Machine-learning estimates for real and hypothetical materials (not calculations):

With ML-HSE06 + spin-orbit coupling, we obtain for Hg0.5Cd0.5S/Si0.03125Ge0.96875 on Si0.5Ge0.5(110) (remark: this method failed a lab check) an electron barrier from the first layer into the second of 0.88 eV.
Calculations on the InₓGa₁₋ₓAs (x = 0.4375)/Zn₀.₆₈₇₅Cd₀.₃₁₂₅S₀.₆₂₅Se₀.₃₇₅ heterojunction, coherently strained to (110)-oriented GaSb with ML-HSE06 + spin-orbit coupling (remark: this method failed a lab check) yield an electron barrier from the first layer into the second of 0.40 eV.
Calculations on Hg0.6875Cd0.3125Te/Zn0.125Mg0.875S0.0625Te0.9375 on CdTe(001) with ML-HSE06 + spin-orbit coupling (remark: this method failed a lab check) yield an electron barrier from the first layer into the second of 1.62 eV.
With ML-HSE06 + spin-orbit coupling, we obtain for the AlAs/InP heterojunction, coherently strained to (001)-oriented GaSb (remark: this method failed a lab check) an electron barrier from the first layer into the second of -0.32 eV.
Calculations on the GaAs/Al₀.₂₅Ga₀.₇₅As₀.₃₇₅P₀.₆₂₅ heterojunction, coherently strained to (001)-oriented GaAs with ML-HSE06 + spin-orbit coupling (remark: this method failed a lab check) yield an electron barrier from the first layer into the second of 0.15 eV.
With ML-HSE06 + spin-orbit coupling, we obtain for Hg0.1875Mg0.8125S/AlAs0.3125P0.6875 on GaAs(001) (remark: this method failed a lab check) an electron barrier from the first layer into the second of 0.08 eV.
Calculations on the AlₓGa₁₋ₓAs (x = 0.4375)/ZnₓMg₁₋ₓSe (x = 0.5) heterojunction, coherently strained to (001)-oriented In₀.₄₇Al₀.₅₃As with ML-HSE06 + spin-orbit coupling (remark: this method failed a lab check) yield an electron barrier from the first layer into the second of 0.02 eV.
Calculations on Zn0.875Cd0.125Se/Zn0.5625Mg0.4375S0.3125Se0.6875 on InP(001) with ML-HSE06 + spin-orbit coupling (remark: this method failed a lab check) yield an electron barrier from the first layer into the second of 0.35 eV.
Calculations on the AlP/GaP₁₋ₓSbₓ (x = 0.75) heterojunction, coherently strained to (110)-oriented GaP₀.₉₃₇₅Sb₀.₀₆₂₅ with ML-HSE06 + spin-orbit coupling (remark: this method failed a lab check) yield an electron barrier from the first layer into the second of 0.01 eV.
With ML-HSE06 + spin-orbit coupling, we obtain for In0.5625Ga0.4375As0.125Sb0.875/Hg0.1875Cd0.8125S on InAs(001) (remark: this method failed a lab check) an electron barrier from the first layer into the second of -0.43 eV.
Calculations on the GaAs/Al₀.₁₈₇₅Ga₀.₈₁₂₅As₀.₈₁₂₅P₀.₁₈₇₅ heterojunction, coherently strained to (110)-oriented GaAs with ML-HSE06 + spin-orbit coupling (remark: this method failed a lab check) yield an electron barrier from the first layer into the second of 0.19 eV.
Calculations on Sn/Si0.875Sn0.125 on Ge(001) with ML-HSE06 + spin-orbit coupling (remark: this method failed a lab check) yield an electron barrier from the first layer into the second of -0.46 eV.
With ML-HSE06 + spin-orbit coupling, we obtain for the InₓGa₁₋ₓSb (x = 0.1875)/In₀.₂₅Al₀.₃₁₂₅Ga₀.₄₃₇₅Sb heterojunction, coherently strained to (110)-oriented GaSb (remark: this method failed a lab check) an electron barrier from the first layer into the second of 0.30 eV.
With ML-HSE06 + spin-orbit coupling, we obtain for the In₀.₁₈₇₅Al₀.₈₁₂₅As₀.₀₆₂₅P₀.₉₃₇₅/Hg₀.₁₈₇₅Mg₀.₈₁₂₅S₀.₄₃₇₅Te₀.₅₆₂₅ heterojunction, coherently strained to (001)-oriented GaAs (remark: this method failed a lab check) an electron barrier from the first layer into the second of 0.06 eV.
With ML-HSE06 + spin-orbit coupling, we obtain for the In₀.₀₆₂₅Al₀.₈₇₅Ga₀.₀₆₂₅N/InₓAl₁₋ₓN (x = 0.0625) heterojunction, coherently strained to (0001)-oriented GaN (remark: this method failed a lab check) an electron barrier from the first layer into the second of 0.09 eV.
With ML-HSE06 + spin-orbit coupling, we obtain for GaAs/Si on AlAs0.5625P0.4375(001) (remark: this method failed a lab check) an electron barrier from the first layer into the second of -0.62 eV.